# ML estimates for materials that may not exist (not calculations)

At the ML-r²SCAN+rVV10 level, B3Ca3InP18 (P4_2/mbc) shows a shear modulus of 32.5 GPa.
According to an ML model of the study of adsorption in HSE06+D4 (starting from r²SCAN's structures), a (10-10)-oriented surface of Er2In3Sb (R-3m) has an O* adsorption energy ΔE_ads (hybrid DFT, HSE06+D4) of -2.35 eV.
At the ML-HSE06 on a learned potential's paths level, manganese vacancy migration in MnO3V (Cc) (ion charge: 2, path: the easiest) shows an activation energy for migration of 0.98 eV.
At the ML-r²SCAN+U and HSE06 level, V2WO8 (P212121) shows a high-frequency dielectric constant ε_∞ of 4.92.
According to ML-r²SCAN with HSE06 band edges, iron at the tantalum position in γ-NOTa (remark: further charges may be stable) has a transition level ε(0/-1) measured from the VBM of 1.02 eV.
At the ML-HSE06 level, a (001)-oriented surface of Ba2GeS4 (Pnma) (from the bulk band edges) shows an ionization potential (IP) of 5.09 eV.
According to ML-r²SCAN+rVV10, the (010) surface of Ag2PtS3 (Cmc21) has a surface energy σ of 0.56 J/m^2.
At the ML-r2SCAN level, MnSc on amorphous SiO2 (remark: a learned potential made the glass) shows a work of adhesion W_ad for rigid separation of 2.95 J/m^2.